junction between β-Al₀.₇₅In₀.₅Ga₀.₇₅O₃ and β-AlIn₀.₂₅Ga₀.₇₅O₃ on a (001) β-AlIn₀.₂₅Ga₀.₇₅O₃ substrate by an ML model of a dielectric-dependent hybrid with spin–orbit coupling (remark: this method failed a lab check) => valence band discontinuity ΔEv (positive if higher in β-Al₀.₇₅In₀.₅Ga₀.₇₅O₃) 0.27 eV
LuTaO₄(010) (P2/c) grown on BAs(111)B (F4̄3m), fit 2 by ML-r2SCAN+rVV10 with HSE06 band edges => valence band discontinuity ΔEv (positive if higher in LuTaO₄) -4.53 eV
Ta4Mo5As6O40 in C2/c, at 300 K by ML-r2SCAN+U => lattice thermal conductivity κl in the absence of isotopic disorder 2.30 W/mK
tetragonal Ge1 Ru2 Sc3(103) surface in P4/mmm, tetragonal by ML-r2SCAN => WF 4.00 eV
Ga3O3P in Cm, P on Ga's site, in the growth that favours it most by ML-r2SCAN with HSE06 band edges (remark: further charges may be stable) => ΔHf (EF = E_VBM + Eg/2) 2.15 eV
Cs4LaCu2Sn3F17 in P-1 by ML-r2SCAN => hole effective mass 8.7 m0
triclinic Cu1 S5 Sr2 Ti1 in P1, triclinic by ML-r2SCAN => estimated bandgap 0.00 eV
orthorhombic Ac3 In1 Te6 in Cmc2₁, orthorhombic by ML-HSE06 => estimated bandgap 1.72 eV
Sr3BiP in Pnma, (001) surface by ML-r2SCAN+rVV10 => IP 2.87 eV
crystalline Ta₃LaN₄ deposited on a-HfO₂, interfacial oxygen 4.5 nm⁻² by ML-r2SCAN (remark: a learned potential made the glass; this method failed a lab check) => effective work function 4.09 eV
monoclinic N3 Sc2 Zr2 in C2/m, monoclinic by ML-r2SCAN => plasma frequency ωp 3.03 eV
PdTe in P42/mmc, (001) surface by ML-r2SCAN => WF 4.97 eV
FeGe/AlAs(001) interface by ML-r2SCAN => specific interfacial energy 1.67 J/m²
trigonal Ge1 Li1 P2 S6 in P3̄1c, trigonal by ML-r2SCAN+rVV10, quasi-harmonic to first order => direction-averaged linear expansion coefficient αL(300 K) computed with the r2SCAN functional 18.2 ×10⁻⁶ K⁻¹
S in Cu at 500 K by ML-r2SCAN => free energy of grain boundary segregation -1.00 eV
rhombohedral Co1 Si2 Y1 in R3̄m, rhombohedral by ML-r2SCAN => E_form -0.71 eV per atom
tetragonal Al1 C1 La1 Te1 in P4₁, tetragonal by ML-r2SCAN => static dielectric constant 22.4
BP(110) (F4̄3m) grown on PbSe(100) (Fm3̄m) by ML-r2SCAN+rVV10 with HSE06 band edges => valence band discontinuity ΔEv (positive if higher in BP) -0.51 eV
orthorhombic Mn2 S4 Ti1 in Pnma, orthorhombic by ML-r2SCAN => hole effective mass 1.37 m0
amorphous Ta42Bi36Hf22 oxide by ML-r2SCAN+rVV10 (remark: a learned potential made the glass) => ΔE_form -2.70 eV per atom
triclinic B1 Mg6 Se7 Te7 Zn7(010) surface in P1, triclinic by ML-r2SCAN => γ_surf 0.40 J/m²
BaEuZrSb2O8 in P-1 by ML-r2SCAN => static dielectric constant 26.6
Ti3CoSi2C in Fd-3m by ML-r2SCAN => bulk modulus 200 GPa
a-Si–Ge–O–N (27.7 at.% Si, 9.7 at.% Ge, 38.2 at.% O and 24.4 at.% N) by ML-r2SCAN+rVV10 (remark: a learned potential made the glass) => dens. 3.08 g/cm3
Cd2Sn3HgB6 in P4/nmm by ML-r2SCAN => orientation-averaged linear expansion coefficient α(300 K) 13.9 ×10⁻⁶ K⁻¹
orthorhombic Al1 Hf4 Sn1(010) surface in Cmmm, orthorhombic by ML-r2SCAN => WF 4.19 eV
PtMn deposited on a-ZrO₂ by ML-r2SCAN (remark: a learned potential made the glass) => work of separation W_sep without relaxation 2.05 J/m²
monoclinic Ca2 Nb1 O6 Rh1 in P2₁/c, monoclinic by ML-r2SCAN => static dielectric constant 23.4
GaMo4Te8 in F-43m, (100) surface by an ML model of the study of adsorption in HSE06+D4 (starting from r2SCAN's structures) => HSE06-D4 Ead of H 0.12 eV
HgSb2 in P43212 by ML-r2SCAN => electron effective mass m* 0.114 m0
Ti₂C(110) (Fd3̄m) on AlSb(110) (F4̄3m) by ML-r2SCAN+rVV10 with HSE06 band edges (remark: this method failed a lab check) => n-type barrier height 0.91 eV
junction between Ge and ZnSe₀.₈₁₂₅Te₀.₁₈₇₅ on a (001) GaAs substrate by ML-HSE06 with spin–orbit coupling (remark: this method failed a lab check) => conduction band discontinuity ΔEc (positive if higher in ZnSe₀.₈₁₂₅Te₀.₁₈₇₅) 0.13 eV